Surrogate-model predictions

surrogate DFT-HSE06 run on cubic carbon in Fd-3m, vanadium interstitial next to a P substitutional (remark: shallow levels aren't counted) finished: ε(0/-) − E_v = 5.16 eV
ML-HSE06 run on θ-Al2O3 in C2/m, Ca_Al-Na_Al complex (remark: shallow levels aren't counted) finished: transition level above valence band (0/-1) = 1.23 eV
ML-predicted HSE06 run on bulk 2H-MoS2, Mn in place of one Mo atom paired with P at a S site (remark: shallow levels aren't counted) finished: location of ε(0/-1) above the valence band edge = 0.99 eV
ML-estimated HSE06 run on α-quartz SiO2, complex of the Ga_Si substitutional defect and the Br_O substitutional defect at nearest-neighbour separation (remark: shallow levels aren't counted) finished: +2/+1 level relative to the VBM = 0.19 eV
ML-HSE06 run on hexagonal La2O3, complex of the K_i defect and the Al-on-La substitution at nearest-neighbour separation (remark: shallow levels aren't counted) finished: 0/-1 ionization level above the VBM = 5.12 eV
ML-estimated HSE06 run on monoclinic Ga2O3, Ti atom occupying a Ga site paired with an extra, interstitial Ga atom (remark: shallow levels aren't counted) finished: thermodynamic charge transition level (+3/+1) from the valence band = 3.63 eV
estimated HSE06 run on monoclinic ZrO2, complex of a Fe_Zr substitution and a vacant O site (remark: shallow levels aren't counted) finished: 0/-1 level relative to the VBM = 4.3 eV
ML-HSE06 run on ZrSiO4 in I41/amd, Al occupying one Si site immediately neighbouring a single K atom replacing Si (remark: shallow levels aren't counted) finished: transition level above valence band (-3/-4) = 3.35 eV
estimated HSE06 run on beta-Si3N4 in P63/m, Mn_Si-Li_i complex (remark: shallow levels aren't counted) finished: thermodynamic +1/0 level above the valence band = 1.27 eV
estimated HSE06 run on ZB GaAs, Ga replacing an As atom beside a C atom occupying an As site (remark: shallow levels aren't counted) finished: thermodynamic 0/-1 level above the valence band = 0.44 eV
ML-HSE06 run on 2H-WSe2 in P63/mmc, nearest-neighbor pair of a tin atom occupying a tungsten site and beryllium replacing a tungsten atom (remark: shallow levels aren't counted) finished: -1/-2 level relative to the VBM = 0.48 eV
surrogate HSE06 run on rock-salt MgO, Nb_Mg-Sc_Mg pair (remark: shallow levels aren't counted) finished: E(+3/+2) − E_VBM = 3.23 eV
ML-predicted HSE06 run on sphalerite (ZnS), Ge_Zn-N_S pair (remark: shallow levels aren't counted) finished: +1/-1 thermodynamic level (from VBM) = 2.3 eV
ML-predicted HSE06 run on zinc-blende SiC, nearest-neighbor pair of a S atom occupying a C site and Cu at a C site (remark: shallow levels aren't counted) finished: 0/-1 level relative to the VBM = 1.48 eV
ML-HSE06 run on germanium, B replacing a Ge atom next to Pt at a Ge site (remark: shallow levels aren't counted) finished: transition level above valence band (0/-1) = 0.29 eV
ML-estimated HSE06 run on Hf0.5Zr0.5O2 in hafnia's polar orthorhombic form, with Hf and Zr in alternate (001) planes, one Zn atom in place of a host Hf atom paired with a single As atom replacing Zr at nearest-neighbour distance (remark: shallow levels aren't counted) finished: transition level above valence band (+1/0) = 1.04 eV
ML-HSE06 run on cubic Sc2O3 in Ia-3, first-neighbour pair formed by the B_Sc substitutional defect and Li on the Sc sublattice (remark: shallow levels aren't counted) finished: ε(0/-1) − E_V = 1.52 eV
surrogate HSE06 run on wurtzite GaN in P63mc, C_N substitution next to interstitial Na (remark: shallow levels aren't counted) finished: transition level for +1/0 relative to the VBM = 0.33 eV
ML-estimated HSE06 run on silicon, interstitial Co immediately neighbouring the Li interstitial (remark: shallow levels aren't counted) finished: +2/+1 level relative to the VBM = 0.68 eV
estimated HSE06 run on cubic Y2O3, nearest-neighbour configuration of the Ge-on-Y substitution and the P-on-Y substitution (remark: shallow levels aren't counted) finished: thermodynamic charge transition level (-1/-3) from the valence band = 4.86 eV
ML-predicted HSE06 run on fluorite CaF2, extra, interstitial O atom beside Si replacing a F atom (remark: shallow levels aren't counted) finished: ε(-3/-4) − E_V = 7.5 eV
surrogate HSE06 run on h-BN in P63/mmc, nearest-neighbour configuration of the Re_B substitutional defect and an interstitial Co atom (remark: shallow levels aren't counted) finished: transition level above valence band (+2/+1) = 1.69 eV
ML-estimated HSE06 run on cuprite (Cu2O), substitutional Be on the Cu site immediately neighbouring Zn substituting for Cu (remark: shallow levels aren't counted) finished: +1/0 charge-state transition energy above the VBM = 1.27 eV
ML-estimated HSE06 run on alpha-quartz GeO2, nearest-neighbour configuration of Al substituting for Ge and Cl substituting for O (remark: shallow levels aren't counted) finished: +1/0 level, VBM-referenced = 0.64 eV